Machine-learning estimates, not calculations

According to surrogate r2SCAN+rVV10, Y2Si2O7(110) [C2/m] with a HoS(100) [Fm-3m] overlayer (remark: this method failed a lab check: work of separation) has an ideal work of separation (W_sep) of 1.22 J/m^2.
At the surrogate r2SCAN+rVV10 level, Pnnm FeAs2(001) on Pnma CaZrO3(001) shows an ideal work of separation (W_sep) of 1.31 J/m^2.
According to surrogate r2SCAN+rVV10, P6/mmm ThIr5(0001) on Pm-3m Cu3Au(111) has an ideal work of separation (W_sep) of 4.17 J/m^2.
At the surrogate r2SCAN+rVV10 level, Cu(100) [Fm-3m] with a V2AlC(0001) [P63/mmc] overlayer shows an ideal work of separation (W_sep) of 4.42 J/m^2.
At the surrogate r2SCAN+rVV10 level, NbRu(101) [P4/mmm] with a ScAl3(100) [Pm-3m] overlayer shows an ideal work of separation (W_sep) of 3.84 J/m^2.
According to surrogate r2SCAN+rVV10, Pm-3m RuAl(110) on Fm-3m ErAs(100) has an ideal work of separation (W_sep) of 2.37 J/m^2.
At the surrogate r2SCAN+rVV10 level, P6/mmm YSi2(11-20) on P42/nmc ZrO2(101) (remark: this method failed a lab check: work of separation) shows an ideal work of separation (W_sep) of 0.92 J/m^2.
According to surrogate r2SCAN+rVV10, NdAlO3(10-11) [R-3c] with a Cu3Ge(100) [Pmmn] overlayer (remark: this method failed a lab check: work of separation) has an ideal work of separation (W_sep) of 0.76 J/m^2.